Surrogate-model predictions

zinc-blende SiGe, sodium-on-silicon substitution complexed with a hydrogen interstitial, ordered mixed crystal | surrogate HSE06 | binding energy (positive if they attract) (between neutral defects) 1.83 eV
bixbyite In2O3 (Ia-3, no. 206), nitrogen-on-oxygen substitution complexed with a strontium-on-indium substitution | surrogate HSE06 | binding energy (positive if they attract) (N_O(+3) + Sr_In(-1) → N_O–Sr_In(+2)) 1.69 eV
zinc-blende InP, arsenic-on-indium substitution complexed with a zinc-on-indium substitution | ML-predicted HSE06 | binding energy (positive if they attract) (Fermi level at the conduction band's bottom) 0.06 eV
diamond cubic Si (Fd-3m), S on Si's site next to interstitial Mn | surrogate HSE06 | binding energy (positive if they attract) (S_Si(+1) + Mn_i(+1) → S_Si–Mn_i(+2)) 0.78 eV